Estimates, from a fitted model

# ML-estimated Young's modulus [GPa]; ML-estimated thermal conductivity [W/(m K)]; ML-estimated highest phonon frequency [cm⁻¹]; ML-estimated formation enthalpy [eV/at.]; ML-estimated melting temperature T_m [K]
BNd2: 63, 9.9, 430, -0.25, 1300
Y6MgAu7Mn2Ge4: 120, 2.49, 240, -0.76, 1600
FePd2: 170, 70, 230, -0.15, 1600
Zr2BaN: 100, 11.9, 460, -0.92, 1800
PtB12N2: 420, 25.6, 1300, -0.28, 2100
Rb4Gd6Co2C6S25: 37, 0.93, 990, -1.14, 1100
KNaO: 51, 2.67, 310, -1.36, 1000
CrO (chromium(II) oxide): 160, 15.2, 430, -1.94, 2300
V3Sn2C4O: 180, 11.6, 910, -0.45, 1700
Cu0.36Ni0.64 (Fm-3m): 190, 122, 290, -0.02, 1400
Li2Ti3Mn2O3: 180, 4.66, 540, -1.80, 1700
Zr0.9Dy0.1Fe2: 180, 12.7, 330, -0.24, 1800
NbAl2: 230, 25.7, 410, -0.40, 2000
FeNi2Sb: 100, 16.9, 210, -0.17, 1300
Mg9Zr6Zn6Se2S25: 76, 1.65, 410, -1.55, 1500
Rh6Fe7: 190, 55, 230, -0.15, 1700
Cr1.91Ni2Sn1.09: 140, 6.7, 260, -0.12, 1400
NiMoAs: 210, 6.2, 300, -0.30, 1500
Ta0.24Ti0.76C: 500, 39.0, 700, -0.96, 3400
ZnGa: 80, 74, 200, -0.06, 420
Co0.06Pb0.94O (Pbcm): 45, 1.51, 500, -1.12, 1100
SrLi2Sn: 52, 1.78, 320, -0.53, 1200
Fe0.7Pd0.3: 150, 48.0, 270, -0.05, 1500
Ti2.4Ni2Sn0.6: 160, 9.4, 300, -0.45, 1600